Estimated by a model fitted to DFT

- Fm$\bar{3}$m Au(100) on P2/c ScTaO$_{4}$(110): surrogate r²SCAN+rVV10 (remark: this method failed a lab check: work of separation) work of separation W$_{sep}$ 0.69 J/m2
- P6/mmm YSi2(10-11) on Fm-3m MgS(100): surrogate r²SCAN+rVV10 (remark: this method failed a lab check: work of separation) work of separation W$_{sep}$ 0.41 J/m2
- P6/mmm TaB$_{2}$(10$\bar{1}$1) on P6/mmm LaCu$_{2}$(0001): surrogate r²SCAN+rVV10 work of separation W$_{sep}$ 2.9 J/m2
- P4/mbm Nb$_{3}$B$_{2}$(110) on Pnnm CaBr$_{2}$(010): surrogate r²SCAN+rVV10 (remark: this method failed a lab check: work of separation) work of separation W$_{sep}$ 0.98 J/m2
- Fm$\bar{3}$m SrSe(100) on 6H SiC(0001)A: surrogate r²SCAN+rVV10 work of separation W$_{sep}$ 0.94 J/m2
- P$\bar{3}$1c Ti$_{3}$O(0001) on Fmmm Cs$_{2}$P$_{3}$(111): surrogate r²SCAN+rVV10 (remark: this method failed a lab check: work of separation) work of separation W$_{sep}$ 1.76 J/m2
- Fm$\bar{3}$m CdF$_{2}$(110) on Pmmm KAuO$_{2}$(011): surrogate r²SCAN+rVV10 work of separation W$_{sep}$ 0.82 J/m2
- Pm$\bar{3}$m SrHg(110) on Fm$\bar{3}$m SnTe(110): surrogate r²SCAN+rVV10 (remark: this method failed a lab check: work of separation) work of separation W$_{sep}$ 1.03 J/m2
- Pbcn FeAl3Si2(100) on Fm-3m Ir(110): surrogate r²SCAN+rVV10 work of separation W$_{sep}$ 5.04 J/m2
- P6$_{3}$/mmc PtSb(10$\bar{1}$0) on Fm$\bar{3}$m Co$_{2}$MnGa(100): surrogate r²SCAN+rVV10 work of separation W$_{sep}$ 2.6 J/m2
- Cu(001)/Ta-terminated CuAl2-type Ta$_{2}$B(001): surrogate r²SCAN+rVV10 (remark: this method has passed no lab check, and failed one on pairs that react) work of separation W$_{sep}$ 4.26 J/m2
- Cmcm LaRh(010) on P6$_{4}$22 TaSi$_{2}$(10$\bar{1}$0): surrogate r²SCAN+rVV10 work of separation W$_{sep}$ 2.76 J/m2
- Fm$\bar{3}$m Al(100) on Fm$\bar{3}$m Rh$_{2}$P(110): surrogate r²SCAN+rVV10 work of separation W$_{sep}$ 3.32 J/m2
- Pnma NiSi(011) on I$\bar{4}$2d ZnCN$_{2}$(110): surrogate r²SCAN+rVV10 (remark: this method failed a lab check: work of separation) work of separation W$_{sep}$ 1.1 J/m2
- P42/mnm RuO2(101) on P6/mmm TiB2(0001): surrogate r²SCAN+rVV10 work of separation W$_{sep}$ 6.33 J/m2
- P4/mbm Ta$_{3}$B$_{2}$(100) on P4$_{2}$/mnm RuO$_{2}$(100): surrogate r²SCAN+rVV10 work of separation W$_{sep}$ 4.75 J/m2